## LaAu2AsSi (P4/nmm)
ML-r²SCAN results
reflection dip wavelength λ_dip: 713 nm

## Al2GaPd4La (R-3m, No. 166)
ML-r²SCAN results
ρ0λ product: 13.0 ×10⁻¹⁶ Ω m²

## In8B3Pt11 (Cm)
ML-r²SCAN results
K/G: 3.01

## BeRhLaSi (P21/m, No. 11)
ML-r²SCAN results
interband part of Im ε(ω) at a photon energy of 2 eV: 16.4